Estimates, from a fitted model

For each compound: ML-estimated optical refractive index; ML-estimated volume per atom [Å³ per atom]
RbDySe₂: 2.33 30
KNdW5O17: 2.14 13.9
Nd₃CrWS₃O₆: 2.50 15.1
(NH4)2PtCl4: 1.77 12.8
LiMn1.29B0.71O4: 2.22 9.5
NaZnCl₃(H₂O)₂: 1.56 15.2
Zn₄SiNiP₂O₁₂: 1.73 11.2
NaLu₀.₉₉₅Ho₀.₀₀₅F₄: 1.44 12.5
Na₄Ru₂SCl₁₀: 1.82 24
LuRe₃O₁₂: 1.85 16.5
NiCS3: 2.68 16.6
OBr₄: 2.31 29
CuH₂Cl₂O₇: 1.65 12.2
Li₂SO₃: 1.57 11.4
ZrNaAlH₂O₅: 1.74 10.5
ordered Lu₂Se₁.₈S₁.₂: 2.61 25
(NK4)2GeF6: 1.52 20
Li2TiSi3O9 (P-3c1): 1.76 11.0
Na₀.₉Li₀.₁CN: 1.47 16.3
Ba₂HfTiO₆: 2.22 13.7
Ca₂CuB₂O₆: 1.75 11.4
Ca₂Y₄V₂Te₂O₁₁: 2.33 15.5
La₀.₃₅Ga₀.₆₅As: 4.05 23
Cs₂Pt₀.₂Sn₀.₈Cl₆: 1.68 31